Surrogate-model predictions

When orthorhombic ThS₂ (001)/orthorhombic Ag₂O₃ (110) is calculated with surrogate r2SCAN+rVV10, the work of separation (WoS) is 3.27 J/m2.

When cubic ScF₃ (110)/cubic NaBr (100) is calculated with surrogate r2SCAN+rVV10, the work of separation (WoS) is 0.4 J/m2.

When P-3m1 Sc2C(01-11) on I4/mmm HfH2(112) is calculated with surrogate r2SCAN+rVV10, the work of separation (WoS) is 2.57 J/m2.

We ran surrogate r2SCAN+rVV10 on cubic Cu (100)/cubic GaSb (110) (remark: this method failed a lab check: work of separation) and found that its work of separation (WoS) is 1.64 J/m2.

We ran surrogate r2SCAN+rVV10 on P42/n Nb3Si(100) on P-6m2 WC(10-10) and found that its work of separation (WoS) is 4.17 J/m2.

We ran surrogate r2SCAN+rVV10 on P4/nmm BiOCl(001) on Pa-3 PtP2(100) and found that its work of separation (WoS) is 0.74 J/m2.

When cubic NbN (100)/cubic SrMg (110) is calculated with surrogate r2SCAN+rVV10, the work of separation (WoS) is 1.54 J/m2.

We ran surrogate r2SCAN+rVV10 on cubic Fe (110)/cubic CoSi (110) and found that its work of separation (WoS) is 3.96 J/m2.

When orthorhombic ZrSi₂ (021)/cubic ZnSe (110) is calculated with surrogate r2SCAN+rVV10 (remark: this method failed a lab check: work of separation), the work of separation (WoS) is 0.75 J/m2.

When MoN (0001) (δ-MoN type) covered by Au (001) is calculated with surrogate r2SCAN+rVV10 (remark: this method has passed no lab check, and failed one on pairs that react), the interfacial cleavage energy is 1.92 J/m2.

We ran surrogate r2SCAN+rVV10 on TiO₂ (100) (P4₂/mnm)/tetragonal AgAlSe₂ (101) and found that its work of separation (WoS) is 0.5 J/m2.

We ran surrogate r2SCAN+rVV10 on Fm-3m Na2Se(111) on R-3 ZnGeO3(0001) and found that its work of separation (WoS) is 1.48 J/m2.

When cubic YH₂ (110)/cubic LaRu₂ (110) is calculated with surrogate r2SCAN+rVV10, the work of separation (WoS) is 2.57 J/m2.

We ran surrogate r2SCAN+rVV10 on hexagonal Lu (101̄1)/tetragonal CaWO₄ (101) (remark: this method failed a lab check: work of separation) and found that its work of separation (WoS) is 1.47 J/m2.

We ran surrogate r2SCAN+rVV10 on tetragonal Zr₂Si (101)/cubic Mo (100) and found that its work of separation (WoS) is 4.7 J/m2.

When hexagonal Zr (0001)/cubic PbTe (100) is calculated with surrogate r2SCAN+rVV10 (remark: this method failed a lab check: work of separation), the work of separation (WoS) is 2.3 J/m2.

We ran surrogate r2SCAN+rVV10 on hexagonal InN (112̄0)/tetragonal InGaAs₂ (001) [zincblende (100)] and found that its work of separation (WoS) is 1.65 J/m2.

We ran surrogate r2SCAN+rVV10 on Pmmn TaNi3(100) on P63/mmc Mo2GaC(0001) and found that its work of separation (WoS) is 5.35 J/m2.

When orthorhombic CaTi₂O₄ (001)/hexagonal Ru (101̄0) is calculated with surrogate r2SCAN+rVV10, the work of separation (WoS) is 2.54 J/m2.

We ran surrogate r2SCAN+rVV10 on cubic Nb₃Au (100)/orthorhombic Ir₃Si₄ (100) and found that its work of separation (WoS) is 3.99 J/m2.

When tetragonal YSi₂ (001)/cubic NaBr (100) is calculated with surrogate r2SCAN+rVV10 (remark: this method failed a lab check: work of separation), the work of separation (WoS) is 0.3 J/m2.

When orthorhombic AuSn₄ (001)/hexagonal InGaO₃ (0001) is calculated with surrogate r2SCAN+rVV10 (remark: this method failed a lab check: work of separation), the work of separation (WoS) is 0.91 J/m2.

When cubic Co₂MnSi (110)/tetragonal Na₂HgO₂ (001) is calculated with surrogate r2SCAN+rVV10 (remark: this method failed a lab check: work of separation), the work of separation (WoS) is 0.56 J/m2.

When orthorhombic ZrPtGe (001)/cubic ThP (100) is calculated with surrogate r2SCAN+rVV10, the work of separation (WoS) is 2.39 J/m2.

When B-terminated ZrB₂ (0001) (aluminium diboride type) covered by Rh (111) is calculated with surrogate r2SCAN+rVV10 (remark: this method has passed no lab check, and failed one on pairs that react), the interfacial cleavage energy is 5.38 J/m2.

We ran surrogate r2SCAN+rVV10 on Pm-3m Ba3SnO(100) on I4mm BaSrTi2O6(110) [perovskite (100)] (remark: this method failed a lab check: work of separation) and found that its work of separation (WoS) is 2.74 J/m2.

When trigonal TiTe₂ (0001)/cubic Ti₃InN (111) is calculated with surrogate r2SCAN+rVV10, the work of separation (WoS) is 1.47 J/m2.

When orthorhombic CaCl₂ (010)/cubic CdSe (100) is calculated with surrogate r2SCAN+rVV10, the work of separation (WoS) is 0.58 J/m2.

When Pm-3m LuMg(100) on Pnnm RuP2(101) is calculated with surrogate r2SCAN+rVV10 (remark: this method failed a lab check: work of separation), the work of separation (WoS) is 3.79 J/m2.

When Fm-3m Ir(110) on I4mm BaSrTi2O6(100) [perovskite (110)] is calculated with surrogate r2SCAN+rVV10 (remark: this method failed a lab check: work of separation), the work of separation (WoS) is 1.88 J/m2.

When P63/mmc Cd(10-10) on P63/mmc Ho(0001) is calculated with surrogate r2SCAN+rVV10, the work of separation (WoS) is 2.09 J/m2.

When P6/mmm NbAu2(10-11) on 4H SiC(10-10) is calculated with surrogate r2SCAN+rVV10 (remark: this method failed a lab check: work of separation), the work of separation (WoS) is 3.1 J/m2.